Output of a DFT surrogate for real and hypothetical materials:

We ran ML-r2SCAN meta-GGA on K2Hf2Cr3Sn2Ge3O24 (space group P-1) and found that its static dielectric constant is 9.7. When KFe2Te3 (space group Cmcm, no. 63) is calculated with ML-r2SCAN and HSE06, the static dielectric constant is 13.2. When Mg2HgBe2Se5 (space group I-4m2, no. 119) is calculated with ML-r2SCANh, the static dielectric constant is 9.5. When Tl2US3 (space group P2_1/m, no. 11) is calculated with ML-r2SCAN and r2SCAN+rVV10, the static dielectric constant is 20.0. When Cd2Ge3O8 (space group C2/m, no. 12) is calculated with ML-r2SCANh, the static dielectric constant is 10.7. We ran ML-r2SCAN meta-GGA on Sr3HfSn2O9 (space group P-3m1, no. 164) and found that its static dielectric constant is 27.9. We ran ML-r2SCAN meta-GGA on Li2Ni3SiO6 (space group P222_1, no. 17) and found that its static dielectric constant is 9.9. When K3MoO3N (space group Pmn2_1, no. 31) is calculated with ML-r2SCAN meta-GGA, the static dielectric constant is 6.33. We ran ML-r2SCAN, with HSE06's ε∞ on GdBiO3 (space group Pnma, no. 62) and found that its static dielectric constant is 29.5. We ran ML-PBEsol+U on Cu8Ge3Ir6O17 (space group Pmm2, no. 25) and found that its static dielectric constant is 12.1. When NaTcO4 (space group Pbcn, no. 60) is calculated with ML-r2SCAN meta-GGA, the static dielectric constant is 6.04. When AgAuCr2Se4 (space group P-6m2) is calculated with ML-r2SCAN and PBEsol+U, the static dielectric constant is 12.2.